| crystal | space group | system | method | remark | result |
|---|---|---|---|---|---|
| monoclinic Pm2Ni | C2/m | - | ML-r2SCAN | without LO-TO splitting | highest-frequency Γ mode without LO–TO splitting 148 cm⁻¹ |
| R32 Ni3S2(10-11) on Fm-3m K2Te(111) | - | - | ML-r²SCAN+rVV10 with HSE06 band edges | this method failed a lab check | Ec − EF at the interface 1.52 eV |
| TiN(001) on CaO(110) (rock salt structure) | - | - | ML-r²SCAN+rVV10 | this method failed a lab check | work of separation 1.27 J m-2 |
| orthorhombic Cs2CaTa2HgO8 | Pmm2 | vanadium incorporated on the Ta sublattice | ML-HSE06 | further charges may be stable | (0/-) defect level above the top of the valence band 2.46 eV |
| cubic In3GaAs4 | P-43m | O incorporated on the As sublattice (O_{As}) | ML-HSE06 | further charges may be stable | (0/-) defect level above the top of the valence band 0.74 eV |
| Ta5C4O | P3 | - | ML-r2SCAN | - | estimated bandgap 0.00 eV |
| amorphous SiAlLaON (31.7 at.% Si, 2.5 at.% Al, 1.8 at.% La, 51.8 at.% O and 12.1 at.% N) | - | - | ML-r2SCAN | a learned potential made the glass | estimated Eg (with band tails) 3.63 eV |
| orthorhombic ZrSiTe4 | Cmc2_1 | - | ML-HSE06 | - | estimated bandgap 0.76 eV |
| cubic Bi2Ir2O7(111) covered by hexagonal CdS(10-10) | - | - | ML-r²SCAN+rVV10 | this method failed a lab check | work of separation 1.03 J m-2 |
| monoclinic K2Na4Mo2SO12 | C2/c | Cl incorporated on the O sublattice (Cl_{O}), in the growth that favours it most | ML-r²SCAN with HSE06 band edges | further charges may be stable | midgap formation energy 1.37 eV |
| amorphous Cr40Al36Si24 oxynitride with 14% N | - | - | ML-HSE06 | a learned potential made the glass | estimated Eg (with band tails) 3.65 eV |
| Nb3Ga2 on 4H-SiC(0001) | - | - | ML-r²SCAN with HSE06 band edges | this method failed a lab check | Ec − EF at the interface 1.10 eV |
| monoclinic MnGe2Cl6 | C2/m | - | ML-r²SCAN+rVV10 | - | formation energy from the elements -1.13 eV per atom |
| cubic Au(111) contact to cubic SnTe(110) | - | - | ML-r²SCAN+rVV10 with HSE06 band edges | this method failed a lab check | Ec − EF at the interface 0.34 eV |
| MgPb2S3 | Immm | neutral S vacancy, S-rich | ML-r²SCAN+rVV10 | - | E_f 2.78 eV |
| La3Sn7 on ZnS(001) | - | - | ML-r²SCAN with HSE06 band edges | this method failed a lab check | Ec − EF at the interface 0.92 eV |
| 1L-SnS in contact with WSi2(110) | - | - | ML-r²SCAN+rVV10 | - | unrelaxed work of adhesion 1.51 J m-2 |
| orthorhombic NbAu(001) slab | Cmme | - | ML-r2SCAN | - | r2SCAN-calculated chlorine adsorption energy ΔE_Cl -0.72 eV |
| amorphous Sb17Se71Te12 | - | - | ML-r²SCAN+D3 | a learned potential made the glass | estimated band gap excluding tail states 1.03 eV |
| 1L-MoSe2 in contact with VTe2 | - | - | ML-r²SCAN+rVV10 | - | unrelaxed work of adhesion 0.30 J m-2 |
| Cu2ZrFe | Fm-3m | (110) surface | ML-r2SCAN | - | surface energy 1.71 J m-2 |
| SiO2/HfO2 (amorphous, oxide dipole layer with Po/Y = 50/50) | - | - | ML-r2SCAN | a learned potential made the glass; this method failed a lab check; the HfO2 is largely crystalline | shift in threshold voltage -0.736 V |
| hexagonal Tb30Mn2Fe3P10 | P-62m | - | ML-r2SCAN | - | K0 65 GPa |
| tetragonal TbPd2Si2 | I4/mmm | - | ML-r2SCAN | - | bulk resistivity at room temperature 14.3 μΩ cm |
| orthorhombic RhPaO4 | Pbcn | - | ML-HSEsol | - | estimated bandgap 2.69 eV |
| amorphous Sr–As–S (53 at.% Sr, 20 at.% As and 27 at.% S) | - | - | ML-r²SCAN+rVV10 | a learned potential made the glass | mass density (ρ) 4.16 g cm⁻³ |
| KNbO3/Ba0.5Sr0.5ZrO3 on Ba0.5Ca0.5GeO3(001) | - | - | an ML model of a dielectric-dependent hybrid + SOC | this method failed a lab check | conduction band offset of Ba0.5Sr0.5ZrO3 with respect to KNbO3 2.23 eV |
| triclinic K2GeTi6O15 | P-1 | - | ML-r2SCAN | - | estimated bandgap 3.36 eV |
| rhombohedral LaTiP2(0001) slab | R-3m | - | ML-r²SCAN+rVV10 | - | surface energy 1.69 J m-2 |
| monoclinic Sc3PdGe3 | C2/m | - | ML-PBEsol + SOC | - | bulk resistivity at room temperature 69 μΩ cm |
| cubic Er3Ni6Ga2 | Im-3m | - | ML-r2SCAN | - | bulk resistivity at room temperature 95 μΩ cm |
| C18H18O | P21 | - | ML-HSE06 | - | formation energy from the elements -0.07 eV per atom |